Surrogate-model predictions

crystal & theory & work per unit area to separate the interface into two free surfaces [J/m^2] \\
\hline
rhombohedral KDyS2(10-14)/hexagonal MoSe2(0001) interface & surrogate r2SCAN+rVV10 & 0.34 \\
P63/mmc TaS2(0001) on Pmmn Cu3Ge(100) & surrogate r2SCAN+rVV10 & 0.97 \\
Pnnm PtO2(100) on I-42d CuInTe2(110) & surrogate r2SCAN+rVV10 & 1.48 \\